Compound; Symmetry; System; Functional; Remark; Result
Si₂O₃Se; C2; -; ML-HSE06; -; high-frequency dielectric constant 2.89
MnInAlS₄ (manganese indium aluminum sulfide); Imma; (011) facet, from the bulk band edges; ML-r²SCAN; -; E_vac − E_VBM 5.02 eV
Ca₄In₇SiO₁₆; Pmc2₁; -; ML-r²SCAN; -; K0 134 GPa
AlGaAs₂(100) [zincblende (110)]/SrTiO₃(100), coincidence cell 3; -; -; ML-r²SCAN+rVV10; this method failed a lab check; work of separation W_sep 1.06 J m-2
Se₀.₅₅Sb₀.₂Ge₀.₁₉Al₀.₀₆ glass; -; -; ML-HSE06; a learned potential made the glass; estimated electronic gap not counting tail states 1.93 eV
NdInS3; P63cm; (21-30) surface; ML-r²SCAN+rVV10; 4f levels left out; E_vac − E_VBM 5.89 eV
Ba₀.₅Ca₀.₅Sn₀.₅Ti₀.₅O₃/AgTaO₃ heterojunction, pseudomorphic on SrTiO₃(001); -; -; an ML model of a dielectric-dependent hybrid + SOC; this method failed a lab check; conduction band offset Ec(second layer) − Ec(first layer) -0.96 eV
amorphous Sc56Si44 oxynitride with 38% N; -; -; ML-r²SCAN; a learned potential made the glass; estimated band gap (tail states included) 3.05 eV